A fitted model's guesses for materials that may not exist.

We ran ML-r²SCAN with HSE06 band edges on the HfGe₂/6H-SiC (000-1) contact (remark: this method failed a lab check) and found that its Schottky barrier Φp is 1.60 eV.
We ran ML-r²SCAN with HSE06 band edges on the PdTe₂/SiGe (100) contact (remark: this method failed a lab check) and found that its Schottky barrier Φp is 0.34 eV.